Estimates, from a fitted model

ML-estimated mean atomic volume (SnSb0.39Bi1.61Te4): 32 Å³/atom

Na2Te3 datasheet
ML-estimated energy of formation (typ.): -0.64 eV/atom

IIRC the ML-estimated melting point of Li6Mg3Si3P8 is around 1416 kelvin.

Bear in mind that SmGa3B4O12 has an ML-estimated highest phonon frequency of 1382 cm⁻¹.

Ni0.99Te0.01's ML-estimated elastic constant C12 is 175 GPa.

If I recall correctly, Na2La2Ge3O10 has an ML-estimated E_g of 4.45 eV.

The reference value for the ML-estimated bulk modulus of Sn0.27Rh0.73 is 221 gigapascals.

ML-estimated direct gap [Mg0.92Fe0.08O] = 4.64 eV